Provenance: each value below was estimated by a machine-learned model emulating the named method, and none was calculated or measured. Some random noise has been added.

For the W–H complex (W_i–H_Si) in silicon, the ML-HSE06 hybrid DFT E_bind for neutral defects (energy released on pairing) is about 2.9 eV.
Modelling Re on Si's site next to interstitial B in diamond cubic Si (Fd-3m) with ML-HSE06 hybrid DFT, one finds that the binding energy (positive if they attract) (between neutral defects) is about 3.1 eV.
Note that the ML-HSE06 hybrid DFT trapping energy (energy released when the neutral cluster binds one more neutral interstitial) for the Be3V cluster in diamond-cubic germanium (Fd-3m) with interstitial boron attached is about 3.27 eV.
As for Se on Si's site next to interstitial O in diamond cubic Si (Fd-3m), the binding energy (positive if they attract) (between neutral defects) with ML-HSE06 hybrid DFT comes out at 0.6 eV.
Estimated binding energy (neutral pair from neutral constituents, > 0 is attractive) for a Nb_Si-Agᵢ pair in zinc-blende Si₀.₅Ge₀.₅ (F4̄3m, chemically ordered alloy) (ML-HSE06 hybrid DFT): about 2.33 eV.
At the ML-HSE06 hybrid DFT level, the interstitial trapping energy (energy before capture minus energy after, neutral charge states throughout) for one boron atom in an interstitial position held at the vacancy-centred SbV cluster in Si-I is about 6.8 eV.
The value we adopt for the ML-HSE06 hybrid DFT binding energy Eb (neutral pair from neutral constituents, positive if bound) of the Zr-Na pair (Zrᵢ–Na_Si) in Si is about 3.1 eV.
If you need the overall binding energy for the dopant-decorated vacancy AsBe3V in diamond-cubic germanium (remark: all defects neutral), ML-HSE06 hybrid DFT gives 3.7 eV.
Within ML-HSE06 hybrid DFT, the E_bind for neutral defects (energy cost of separating the pair) for a niobium substitutional on germanium paired with the manganese interstitial in zinc-blende SiGe (F-43m, ordered alloy phase) comes to 1.6 eV.
Method: ML-HSE06 hybrid DFT; property: complex binding energy (isolated defects minus complex) for neutral pair from neutral constituents; structure: B substituting for Ge complexed with H in an interstitial position in zinc-blende SiGe (F-43m, No. 216, ordered alloy); value: 1.81 eV.
The ML-HSE06 hybrid DFT number for the interstitial detachment energy (cost of moving the added interstitial far from the cluster, all species neutral) of interstitial oxygen added to a vacant site bordered by three P in substitutional positions in Ge is 1.4 eV.
Estimated binding energy (positive if they attract) (between neutral defects) for the beryllium-zinc pair (Be_Ge–Zn_Ge) in zinc-blende Si0.5Ge0.5 (ordered alloy phase) (ML-HSE06 hybrid DFT): 0.3 eV.
Our ML-HSE06 hybrid DFT estimate of the binding energy (positive if they attract) (between neutral defects) for Ga on Ge's site next to interstitial Hf in diamond-cubic Ge (Fd-3m) is 1.42 eV.
If ML-HSE06 hybrid DFT is used for the Pd–In complex (Pd_Si–In_Ge) in zinc-blende SiGe (an ordered alloy), the resulting binding energy (positive if they attract) (between neutral defects) is about 0.8 eV.
